{"formula": "Ba2CaZn3F12", "sg": "R-3m, No. 166", "xc": "ML-r2SCANh", "predicted band gap [eV]": 6.45}
{"formula": "Ca6MgFe2WO14", "sg": "P4/n, No. 85", "xc": "ML-r2SCAN", "predicted band gap [eV]": 0.00}
{"formula": "Ca4Mg3Cu", "sg": "P4/mmm, No. 123", "xc": "ML-r2SCAN", "predicted band gap [eV]": 0.00}
{"formula": "MgZn2In3Ag3Se9", "sg": "C2/m, No. 12", "xc": "ML-r2SCAN+rVV10", "predicted band gap [eV]": 0.28}
{"formula": "Sr3Zn2", "sg": "P4/mbm, No. 127", "xc": "ML-r2SCAN", "predicted band gap [eV]": 0.00}
{"formula": "Ba3ZrNb2O9", "sg": "P2_1, No. 4", "xc": "ML-r2SCAN", "predicted band gap [eV]": 0.00}
{"formula": "Ti3Al4Re6Mo4", "sg": "Fm-3m, No. 225", "xc": "ML-r2SCAN", "predicted band gap [eV]": 0.00}
{"formula": "LiTe3", "sg": "Cmcm, No. 63", "xc": "ML-rev-vdW-DF2", "predicted band gap [eV]": 0.00}